At the ML-r²SCAN level, Bi3TaO7 in P-1 shows a mean longitudinal polar phonon of 58.6 meV.

At the ML-r²SCAN level, Li<sub>2</sub>SO<sub>4</sub> in R-3 shows a mean longitudinal polar phonon of 81.3 meV.

According to ML-r²SCAN, Na<sub>2</sub>As<sub>2</sub>Se<sub>6</sub> in P-1 has a mean longitudinal polar phonon of 19.7 meV.

At the ML-r²SCAN+rVV10 and r²SCAN level, Gd<sub>4</sub>Al<sub>2</sub>Te<sub>8</sub>S in Imm2 shows a mean longitudinal polar phonon of 19.7 meV.

According to ML-r²SCAN, Sn3Pt6Au4O24 in P1 has a mean longitudinal polar phonon of 55.3 meV.

According to ML-r²SCAN, BaCu2Si3Ag4Te10 in P21/c has a mean longitudinal polar phonon of 13.9 meV.

At the ML-r²SCAN level, Cs<sub>2</sub>C<sub>3</sub>O<sub>3</sub>N<sub>3</sub>H in Cmcm shows a mean longitudinal polar phonon of 25.7 meV.

At the ML-r²SCAN+rVV10 and r²SCAN level, LiMgInSe<sub>3</sub> in Cmmm shows a mean longitudinal polar phonon of 29.9 meV.